Crystal & Space group & Functional & Result \\
\hline
P2Ti5O13 & P-1 & ML-r2SCAN+U & density 3.6 g/cc \\
rhombohedral Ca$_3$ZnF$_8$ & #166 & ML-r2SCAN+rVV10 & effective mass of holes in the a–b plane 4 m₀ \\